Machine-learning estimates, not calculations

Q: What does surrogate r2SCAN+rVV10 give for P3121 GeO2(10-11) on I4/mmm Rb2CaH4(001)?
A: The work of separation W$_{sep}$ is 1.21 J/m².

Task: estimate the surrogate r2SCAN+rVV10 result for Au(110) covered by Co$_{2}$MnSn(110).
Answer: work of separation W$_{sep}$ 2.79 J/m²

Q: What does surrogate r2SCAN+rVV10 give for Fm-3m Ag(100) on I-42d CuAlSe2(103) (remark: this method failed a lab check: work of separation)?
A: The work of separation W$_{sep}$ is 1.04 J/m².

Task: estimate the surrogate r2SCAN+rVV10 result for InF$_{3}$(0001) covered by ZnGeO$_{3}$(0001).
Answer: work of separation W$_{sep}$ 0.84 J/m²

Task: estimate the surrogate r2SCAN+rVV10 result for ZnTe(110) covered by TbHg(110) (remark: this method failed a lab check: work of separation).
Answer: work of separation W$_{sep}$ 1.29 J/m²

Q: What does surrogate r2SCAN+rVV10 give for Gd$_{2}$BiO$_{2}$(001) covered by δ-NbN(100)?
A: The work of separation W$_{sep}$ is 2.04 J/m².

Q: What does surrogate r2SCAN+rVV10 give for tetragonal GeO$_{2}$(110) covered by CdGeAs$_{2}$(100)?
A: The work of separation W$_{sep}$ is 0.75 J/m².

Q: What does surrogate r2SCAN+rVV10 give for CuAu(110) covered by ScB$_{12}$(111)?
A: The work of separation W$_{sep}$ is 3.38 J/m².

Task: estimate the surrogate r2SCAN+rVV10 result for a film of Hf(0001) on matlockite-type LaOBr(001) (remark: this method failed a lab check: a work of adhesion's change between two substrates).
Answer: work of separation W$_{sep}$ 0.62 J/m²

Task: estimate the surrogate r2SCAN+rVV10 result for a film of Y(0001) on SiC(10$\bar{1}$0) (4H type) (remark: this method failed its lab check).
Answer: work of separation W$_{sep}$ 3.68 J/m²

Q: What does surrogate r2SCAN+rVV10 give for Mg$_{2}$GeO$_{4}$(110) covered by Nb$_{3}$Te(110) (remark: this method failed a lab check: work of separation)?
A: The work of separation W$_{sep}$ is 2.59 J/m².

Task: estimate the surrogate r2SCAN+rVV10 result for Ta$_{5}$Si$_{3}$(101) covered by HfH$_{2}$(101).
Answer: work of separation W$_{sep}$ 3.02 J/m²

Task: estimate the surrogate r2SCAN+rVV10 result for monoclinic Al$_{2}$O$_{3}$(100) covered by MgSiAs$_{2}$(001).
Answer: work of separation W$_{sep}$ 0.6 J/m²

Q: What does surrogate r2SCAN+rVV10 give for CaZn$_{2}$P$_{2}$(10$\bar{1}$1) covered by Ru$_{5}$Si$_{3}$(010) (remark: this method failed a lab check: work of separation)?
A: The work of separation W$_{sep}$ is 1.86 J/m².

Task: estimate the surrogate r2SCAN+rVV10 result for PtF$_{4}$(100) covered by Zr$_{3}$Al$_{3}$C$_{5}$(0001) (remark: this method failed a lab check: work of separation).
Answer: work of separation W$_{sep}$ 4.21 J/m²

Q: What does surrogate r2SCAN+rVV10 give for NiSb$_{2}$(101) covered by MnPt(001)?
A: The work of separation W$_{sep}$ is 2.5 J/m².

Task: estimate the surrogate r2SCAN+rVV10 result for hexagonal GaN(0001)A covered by ThN(111) (remark: this method failed a lab check: work of separation).
Answer: work of separation W$_{sep}$ 4.27 J/m²

Q: What does surrogate r2SCAN+rVV10 give for rhombohedral InSe(0001) covered by Hf$_{3}$Si$_{2}$(110) (remark: this method failed a lab check: work of separation)?
A: The work of separation W$_{sep}$ is 2.66 J/m².

Task: estimate the surrogate r2SCAN+rVV10 result for MnPt(001) covered by WN(0001).
Answer: work of separation W$_{sep}$ 5.27 J/m²

Task: estimate the surrogate r2SCAN+rVV10 result for YbHg(110) covered by Ti$_{3}$O(10$\bar{1}$1).
Answer: work of separation W$_{sep}$ 2.32 J/m²

Task: estimate the surrogate r2SCAN+rVV10 result for TiAlN$_{2}$(001) [rock salt (100)] covered by As(0001).
Answer: work of separation W$_{sep}$ 1.35 J/m²

Q: What does surrogate r2SCAN+rVV10 give for PtSi(011) covered by NbB(111)?
A: The work of separation W$_{sep}$ is 3.17 J/m².

Task: estimate the surrogate r2SCAN+rVV10 result for Sc$_{5}$Ge$_{3}$(0001) covered by Ti$_{2}$AlC(0001).
Answer: work of separation W$_{sep}$ 3.45 J/m²

Task: estimate the surrogate r2SCAN+rVV10 result for Fm-3m ScS(100) on P-3m1 Er2O2Se(01-11) (remark: this method failed a lab check: work of separation).
Answer: work of separation W$_{sep}$ 1.32 J/m²